Neural-network predictions (not simulated directly):

Crystal; Space group; System; Method; Remark; Result
BiUSe4; C2/m; -; ML-r2SCAN+rVV10; -; electron effective mass 5.8 electron masses
YAlZr; C2/m; -; ML-r2SCAN; -; plasma frequency 2.49 eV
Ca2O(SeO4); P21/c; -; ML-r2SCAN+rVV10; -; bulk modulus 66 GPa
Sc3Si; Pm-3m; (111) surface; ML-r2SCAN; -; surface energy 1.19 J/m²
a-BaAsSbTe (atomic ratio Ba:As:Sb:Te = 22:11:15:52); -; -; ML-r2SCAN with HSE06's shift; "a learned potential made the glass; this method failed a lab check"; estimated Tauc gap 1.18 eV
NaTlAu2Te2; P-3m1; (0001) surface; ML-BEEF-vdW, on RPBE's structures; -; adsorption energy of N by BEEF-vdW 2.54 eV
largely disordered Mo/ZrO2, with 7 O/nm² at the interface; -; -; ML-r2SCAN; "a learned potential made the glass; this method failed a lab check"; effective work function 4.39 eV
Pd6Au3Ga; P21/m; -; ML-r2SCAN; -; phonon-limited resistivity at 300 K 10.6 μΩ cm
a-GeTeSe (atomic ratio Ge:Te:Se = 36:53:11); -; -; ML-r2SCAN with HSE06's shift; "a learned potential made the glass; this method failed a lab check"; estimated Tauc gap 0.53 eV
a-Si14.5Al14.1Hf11.7O31.6N28; -; -; ML-r2SCAN+rVV10; a learned potential made the glass; density 5.31 g/cm³
schafarzikite-type MgSb2O4; -; Pt in an interstitial position (Pt_i), defect formation energy minimized over growth conditions; ML-r2SCAN with HSE06 band edges; further charges may be stable; formation energy with Fermi level in mid gap 3.37 eV
ScPd2Sn; Fm-3m; neutral Sc vacancy (V_Sc), at the Sc-rich extreme; ML-r2SCAN; -; formation energy 2.39 eV
La3V6Ge5; P2/m; -; ML-r2SCAN; -; shear modulus 53 GPa
amorphous SiO2–HfO2 dielectric stack incorporating a layer of Nb–Pa–O with cation fractions of 75% Nb and 25% Pa; -; -; ML-r2SCAN; "a learned potential made the glass; this method failed a lab check; the HfO2 is largely crystalline"; threshold shift -0.216 V
amorphous La53Sc23Hf13Ca11 oxide; -; -; ML-r2SCAN; a learned potential made the glass; static dielectric constant 23.0
Tc(10-10)/Sb2S3(100) stack; -; -; ML-r2SCAN+rVV10 with HSE06 band edges; this method failed a lab check; electron barrier 0.88 eV
Sc(0001)/polar orthorhombic hafnia-type ZrO2(110); -; -; ML-r2SCAN+rVV10; this method failed a lab check; work of separation 2.51 J/m²
CaNb7Se9; P4/mmm; (001) surface; ML-r2SCAN; -; surface energy 0.40 J/m²
BaFe2In9; P6/mmm; (10-13) surface plane; ML-r2SCAN; -; work function 3.88 eV
Sr2In3GaAg2Se2S7; P-1; T/K = 300; ML-r2SCAN+rVV10; -; isotopically pure lattice thermal conductivity 0.58 W/(m K)
Cu3TaO4; I-42m; -; ML-r2SCAN; -; estimated band gap 0.06 eV
a-Si27.2Al12.2O36.4N24.2; -; -; ML-HSE06; a learned potential made the glass; estimated gap with tail states 4.55 eV
bcc copper; -; dilute solid solution of antimony; ML-r2SCAN; -; heat of solution from its element 0.88 eV
caesium tantalate; Fd-3m; -; ML-r2SCAN; -; static dielectric constant 45.7
Hf6O(0001) [P-31c] on rhombohedral MoS2(0001); -; -; ML-r2SCAN+rVV10; this method failed a lab check; work of separation 2.26 J/m²
Ni5Ga3 on GaAs(110); -; -; ML-r2SCAN; -; interface energy 1.05 J/m²
Co2RhGa4; I4/mmm; -; ML-r2SCAN; -; plasma frequency 3.98 eV
ZnSiAs2; I-42d; As vacancy; ML-r2SCAN with HSE06 band edges; further charges may be stable; transition level above valence band (+1/0) 0.45 eV
ordered Mg0.5Hg0.5SiAs2; I-4; As vacancy (V_As); ML-DD-RSH-CAM; further charges may be stable; transition level above valence band (0/-1) 0.65 eV
SrPtO3; P63cm; (11-20) surface plane, from the bulk band edges; ML-HSE06; -; ionization energy 5.54 eV
SrMg8Fe4; I4/mmm; (112) surface; ML-r2SCAN; -; work function 3.31 eV
TiW(100) [bcc (100)] on NiSi(011); -; -; ML-r2SCAN+rVV10; this method failed a lab check; work of separation 4.29 J/m²